At the ML-r2SCAN+rVV10 level, tetragonal Ba2BeAl9Te3As9 (I-4) shows a bulk modulus of 58 GPa.

According to ML-HSE06 with spin–orbit coupling, the Si0.46875Ge0.5Sn0.03125–AlP heterointerface (substrate: GaAs(110)) (remark: this method failed a lab check) has a conduction band step from the first layer to the second layer of -0.16 eV.

According to ML-DFT-r2SCAN, the amorphous SiO2/HfO2 interface modified by an oxide layer of 75 at.% Pb and 25 at.% C on a cation basis (remark: a learned potential made the glass; this method failed a lab check; the HfO2 is largely crystalline) has a ΔVt of -0.890 V.

At the ML-r2SCAN+rVV10 with HSE06 band edges level, Se on O's site in WO(P2O7) (C2/m) (in the growth that favours it most) (remark: further charges may be stable) shows a formation energy for EF in the middle of the band gap of 0.48 eV.

According to ML-r2SCAN+rVV10, monolayer HfSe2 on Ta2Se has a rigid work of separation of 0.38 J m-2.

According to ML-r2SCAN+rVV10 with HSE06 band edges, BaSrTi2O6 (100) [perovskite (110)]/GaAs (110) has a valence band step from the substrate to the film of -3.41 eV.

According to ML-DFT-r2SCAN, rhombohedral Zr6Sn2C (R-3m) has a predicted E_gap of 0.00 eV.

According to ML-DFT-r2SCAN, non-crystalline Mg24.1La10.2W6.5O59.1 (remark: a learned potential made the glass) has a static dielectric constant of 16.1.

At the ML-r2SCAN+rVV10 with HSE06 band edges level, Ca4P2O (001)/ZnO (10-10) shows a valence band step from the substrate to the film of 2.01 eV.

At the ML-DFT-r2SCAN level, V_O^0 in monoclinic K2MoAs2O9 (P2_1/c) (at the O-rich extreme) shows a ΔEf of 1.56 eV.

At the ML-DFT-r2SCAN level, rhombohedral Ni4Ge3Te5 (R3) shows a r2SCAN plasma frequency of 2.78 eV.

At the ML-DFT-r2SCAN level, the interface between Cu3Al and a-SiO2 (remark: a learned potential made the glass) shows an unrelaxed work of adhesion of 0.42 J m-2.